Estimates, from a fitted model

ML-estimated room-temperature thermal conductivity [W/(m K)]:
Na2Mg11P8 is 4.01
As3Pd4 is 11.0
BaAg1.96Cu0.04SnSe4 is 0.465
Ag2HgGeS4 is 0.51
SrH2O2 is 8.1
NbNa3Se4 is 0.87
SnCd2 is 37.8
SnGeMo6Se9 is 1.29
LaSbAs2O is 2.03
Sr0.84Sn0.16S (space group Pnma) is 1.27
AlOBr is 5.6
Nd2Ge1.9Zr0.1O7 (space group P4_1) is 1.95
NbTlO2 is 12.3
Cd0.98Be0.02Te is 3.26
BaRbF3 is 1.89
CrAs2 is 6.4
BeMnF6 is 4.24
Y0.1Sc0.9GaZnO4 is 8.5
LaAgHg2Se4 is 0.435
AlTe is 7.9
Sn3Nd2O9 is 4.46
BaCl0.05F1.95 is 4.66
Ca2.93Tb1.07Bi3 is 1.29
Ho4SiSb2 (space group I4/mcm) is 1.84
BiKS3 is 0.99
Zn0.94Be0.06Se is 6.9
SrH4CrO6 is 1.74
Sr(FeP3)4 (space group Im-3) is 8.9
CuCr0.93Sn1.07S4 is 1.27
CuCr1.72Sn0.28S4 (space group Fd-3m) is 1.86
Bi13Rb9Se24 is 0.65
Sc0.4Yb1.6Si2O7 is 3.90